# Surrogate-model predictions for materials that may not exist (not simulated directly)

| crystal | space group | functional | heat of formation [eV per atom] |
|---|---|---|---|
| monoclinic PdAuTl2 | #8 | ML-r²SCAN | -0.14 |